ML estimates for materials that may not exist (not simulated directly):

Crystal  Space group  Method  Remark  Result
Cu3Ba2SnSe6  Cm  ML-DFT (r2SCAN)  -  bare plasma frequency ω_pl 1.58 eV
Mg12SbSe10I  P-42m  ML-hybrid DFT (HSE06)  -  estimated energy gap 2.36 eV
Ti3SnPdSe2O8  R-3m, #166  ML-r²SCAN+rVV10  -  formation energy from the elements -2.24 eV/atom
SrCo7F16  P1, #1  ML-r²SCAN+U  -  elastic shear modulus 28.6 GPa
PbSe(110) (Fm-3m)/In2O3(100) (Ia-3)  -  ML-r²SCAN+rVV10 with HSE06 band edges  -  VBO (PbSe − In2O3) 2.88 eV
Sm/In2AsP(001) interface  -  ML-DFT (r2SCAN)  -  interfacial energy -3.60 J m⁻²
a-Ni73La21P6 (at.%)  -  ML-DFT (r2SCAN)  a learned potential made the glass  energy of formation -0.29 eV/atom
Ag5MoF5  C2/m, #12  ML-DFT (r2SCAN)  -  formation energy from the elements -1.37 eV/atom